# A fitted model's guesses for known or invented materials

In6Au (001) [Cmcm] was studied in ML-r2SCAN, where its work function Φ equals 4.06 eV.
Mg3NiPd2 (212) [P4/mmm] was studied in ML-r2SCAN, where its work function Φ equals 3.89 eV.